These calculated values have been blurred a little, so none is exact

approximate hybrid DFT (HSE06) run on Hf1 O2 (space group Pca2₁), N–N complex (N_O–N_O) (remark: N_O–N_O(+4) may not be converged) finished: pair binding energy ((N_O-N_O)⁴⁺ formed from N_O²⁺ + N_O²⁺, energy released on pairing) = 2.84 eV